None of the values below was calculated or measured; each is a machine-learned estimate of what the named method would yield. Some random noise has been added.

If estimated r2SCAN is used for In occupying one Ge site at the interface of Ge(001) with an overlayer of Mo8P5 (remark: an idealized interface), the resulting energy of segregation (dopant at the optimal interface site minus dopant in the semiconductor) is about -0.68 eV.
The estimated r2SCAN result for the segregation energy (final minus initial energy as the dopant leaves the semiconductor interior for the best interface site) of the Ru interstitial at the interface of SiGe(110) with an overlayer of IrGe (MnP type) (remark: an idealized interface) is -2.38 eV.
The predicted defect-pair binding energy (all species neutral, positive for attraction) for the first-neighbour pair formed by one Ag atom in place of a host Ge atom and the H-on-Ge substitution in SiGe (F-43m), using estimated HSE06, is 1.3 eV.
Question: For the Pt(111)/Al2SiO5(001) (andalusite structure) interface after the addition of an amount of O equivalent to 0.41 ML (remark: not checked against measurements), what is the film-substrate work of separation (including relaxation, with the impurity remaining on the surface where it is more stable) in estimated r2SCAN? Answer: 0.6 J/m².
Based on estimated HSE06, the pair binding energy (neutral charge states, negative if unbound) for Sb on the La sublattice next to an interstitial B atom in LaAlO3 (R-3c) is estimated at about 1.8 eV.
For reference, the estimated HSE06 interstitial binding energy (relative to the existing neutral cluster and a distant neutral interstitial, positive if bound) for a single Hf interstitial attached to a vacancy decorated with one Te on adjacent substitutional sites in germanium is about 3.1 eV.
The relaxed separation work (lower of the values for leaving the impurity on the film or on the substrate) for an overlayer of Fe(110) on Ni2B(101) (CuAl2 structure) with F at a dose of 4.7e14 cm^-2 at the buried interface (remark: not checked against measurements), according to estimated r2SCAN, is about 2.53 J/m².
Estimated incremental interstitial binding energy for one Hf atom in an interstitial position bound to a complex of one vacancy and one N on adjoining lattice sites in germanium (remark: all defects neutral) (estimated HSE06): 4.8 eV.
